Estimates, from a fitted model

# ML-estimated volume per atom [Å³]; ML-estimated heat of formation [eV/at.]
Ca2U2TiO10: 13.51, -3.41
UTiAs2O10: 14.33, -2.31
SrUSiO6: 14.67, -3.33
Sr2UFeO6: 13.70, -3.05
U2C2Ge: 15.93, -0.40
U5B24Mo9.7V0.3: 10.42, -0.56
LiNpAs5O11F: 15.17, -1.87
Rb2U2S3O16 (space group P-42_1m, No. 113): 15.36, -2.31
RbNpPt5O12F: 13.43, -1.23
Pa0.8Ta0.2O2: 13.53, -3.72
U4Re7Sn6: 19.79, -0.17
Cs3Th3Ag5HgS11: 26.6, -1.27
NpBO5S: 14.50, -2.39
RbAgThTe3: 35.2, -1.12
Cs2ThSi3W3O18: 15.27, -2.75
PuBi0.6Ge2.4: 21.6, -0.49
NpRh2: 17.32, -0.58
ThGe2O6: 13.15, -2.71
Th2Cu4SiGe4C: 16.51, -0.41
Dy2U2Se9: 24.1, -1.53
ThCo3: 15.36, -0.20
Rb4SrU3O12: 17.09, -3.04
Tm2Th: 31.1, -0.06
C12La21Pb7U8: 26.4, -0.47